Estimates, from a fitted model

# ML-estimated ε_∞; ML-estimated Young's modulus [GPa]
Bi6Zn4O13 = 5.2 83
NiFe4P12 = 20 307
R-3 Tm6TeO12 = 3.7 208
TeN2 = 6.6 39.2
RbV2O5 = 3.8 61
Pb1.83Mg0.12Nb1.88O6.39 = 5.8 104
Sc0.9In0.1Cl3 = 3.3 28.6
K2Ga2AsF13 = 1.9 38.1
Sc2FeTe4 = 12 61
ZrPCl = 7.2 57
Sr3Mn2O7 = 5.5 185
Dy2Ti1.9V0.1O7 = 5.0 254
CrAsS4 = 8.0 48.2
Si0.95Ge0.05BO3 = 2.5 122
AgTaSiO5 (Pnma, No. 62) = 3.8 130
LiF2 = 2.5 48.1
Lu2Ti2S7 = 10 88
SnC (tin carbide) = 9 226
Cs3LaTe3O12 = 3.2 73
SbN (antimony nitride) = 10 102
KGa2Se2IBr14 = 4.1 13.1
Zr0.55Ho0.45O1.9 (Fm-3m, No. 225) = 4.2 233
BiScTeSe2 = 14 57
Na2S0.85Cl0.15O4 = 2.1 51